# Neural-network predictions for materials that may not exist (not first-principles results)

Ti-doped Ga2O3 glass (11 cation % Ti)
functional: ML-HSE06 hybrid DFT
remark: a learned potential made the glass
estimated gap with tail states: 4.20 eV